Pd2MgAu3Zr4 (P-4m2)
functional: ML-DFT (r2SCAN)
plasma frequency: 3.19 eV

C7H13SO4 (Pc)
functional: ML-r2SCAN+rVV10
mean electron effective mass: 7.0 electron masses

Au (Fm-3m), dilute Fe solute
functional: ML-DFT (r2SCAN)
heat of solution from its element: 0.48 eV

non-crystalline Si-N-B-H (14 at.% N, 10 at.% B and 3 at.% H, balance Si, density 2.279 g/cm³)
functional: ML-r2SCAN+rVV10
remark: a learned potential made the glass
formation energy: 0.03 eV/atom

GaSb0.625As0.375/Ga0.875In0.125As heterojunction, (001) orientation, at the in-plane lattice constant of GaAs
functional: ML-HSE06 with spin–orbit coupling
remark: this method failed a lab check
hole barrier from the first layer into the second: 0.75 eV

Be3SiPN5(120) slab (Pna21)
functional: ML-DFT (r2SCAN)
ionization potential: 5.93 eV

Si(100) (Fd-3m)/Si(110) (Fd-3m) heterojunction, lattice match 2
functional: ML-r2SCAN+rVV10 with HSE06 band edges
valence offset (film less substrate): 0.07 eV

HfV6Te8 (P-3m1)
functional: ML-r2SCAN+rVV10
formation energy: -0.65 eV per atom

Ti2TeS6 (C2/m), S(Ti) defect, in the growth that favours it most
functional: ML-r2SCAN+rVV10 with HSE06 band edges
remark: further charges may be stable
formation energy with Fermi level in mid gap: 1.26 eV

non-crystalline Hf0.82La0.12Al0.06O1.91
functional: ML-r2SCAN+rVV10
remark: a learned potential made the glass
density: 8.77 g/cm³

MgAl2N2(10-14) slab (R-3m)
functional: ML-DFT (r2SCAN)
ionization potential: 3.27 eV

P63/mmc BN(0001) on Fm-3m SrSe(100)
functional: ML-r2SCAN+rVV10 with HSE06 band edges
valence offset (film less substrate): -2.01 eV

Mg3Tl8In4As12S3 (P-1)
functional: ML-r2SCAN+rVV10
shear modulus: 17.3 GPa

MgGa2SiN4(110) slab (Pmn21)
functional: ML-DFT (r2SCAN)
ionization potential: 5.15 eV

Cs3RbFe2F10 (Pnma)
functional: ML-DFT (r2SCAN)
estimated band gap: 2.65 eV

Cs2Cd2S3 (C2/m)
functional: ML-DFT (r2SCAN)
estimated band gap: 1.93 eV